None of the values below was calculated or measured; each is a machine-learned estimate of what the named method would yield. Some random noise has been added.

The estimated r2SCAN result for the dopant segregation energy of substitutional C on the Si site at the boundary between Si(001) and a film of LaPd3 (remark: an idealized interface) is about -0.8 eV.
According to estimated HSE06, the association energy for neutral pair from neutral constituents (> 0 is attractive) for Ta incorporated on the Mo sublattice complexed with Se incorporated on the S sublattice in 2H-MoS2 equals -0.1 eV.
Estimated HSE06 predicts the E_bind (positive if bound) for neutral pair from neutral constituents for Fe in an interstitial position complexed with W in an interstitial position (Feᵢ–Wᵢ) in 3C-gallium phosphide to be 1.2 eV.
For the relaxed separation work (lower of the values for leaving the impurity on the film or on the substrate) of the AgMg(110)/ScB2(10-11) (aluminium diboride type) stack with Cl at 11.9 atoms per nm² between the layers (remark: this method has passed no lab check, and failed one on pairs that react), estimated r2SCAN+rVV10 yields about 1.2 J m⁻².
Method: estimated HSE06; property: binding energy (positive if they attract) (between neutral defects); structure: a pair made of a cobalt substitutional and interstitial titanium in diamond-cubic Ge; value: 2.26 eV.
For a cluster of two Ge and two S substituted next to a vacancy in diamond cubic Si (Fd-3m), the total binding energy (fully separated minus clustered, neutral charge states throughout) expected from estimated HSE06 is 6.7 eV.
Entry for the (Mnᵢ–Nᵢ) defect complex in zinc-blende SiGe (F-43m, #216, an ordered alloy): estimated HSE06 complex binding energy (positive if bound) for neutral pair from neutral constituents = about 1.6 eV.
For a single Li interstitial at the junction of Bi and Ge(111) (remark: an idealized interface), the segregation energy per dopant atom at the estimated r2SCAN level of theory is about -0.5 eV.
The estimated r2SCAN value of the film-substrate work of separation (including relaxation, with the impurity remaining on the surface where it is more stable) for the Bi(0001)/W-terminated W2B(001) (CuAl2 type) interface with 7.3e14 atoms/cm² of O (remark: not checked against measurements) is about 0.3 J m⁻².
System: As on N's site next to Mn on B's site in BN (F-43m); functional: estimated HSE06; pairing energy for neutral defects (> 0 is attractive): 1.16 eV.
For Au(111) on LaScO3(001) (orthorhombic perovskite type) with B at an areal density of 4.3 nm^-2 trapped beneath the film (remark: not checked against measurements), the estimated r2SCAN work of separation (relaxed separated slabs minus the joined interface, per unit area, with the impurity on its preferred side) is 1.19 J m⁻².
The E_bind for neutral defects (energy cost of separating the pair) for a complex of a H atom occupying a F lattice site and a Bi atom occupying a Ca lattice site in cubic calcium fluoride (Fm-3m), according to estimated HSE06, is 3.9 eV.
For a system consisting of the NiAl(110)/ReB2(11-20) (rhenium diboride type) stack with O at a dose of 1.3e15 cm^-2 between the layers (remark: not checked against measurements), the estimated r2SCAN interfacial work of separation is 1.49 J m⁻².
The relaxed work of separation that estimated r2SCAN assigns to the W(110)/TiN(110) (rock salt type) stack with F at an areal density of 2.0 nm^-2 between the layers (remark: not checked against measurements) is 2.04 J m⁻².
Within estimated r2SCAN, the bulk-to-interface transfer energy (dopant energy at the best interface site minus that in the semiconductor) for the Pd_i defect at the plane of contact between Er and Si(110) (remark: an idealized interface) comes to about -2.3 eV.
Note on La on N's site next to interstitial Mo in Si2N2O (Cmc21): E_b for neutral pair from neutral constituents (positive = bound) with estimated HSE06 is 5.0 eV.
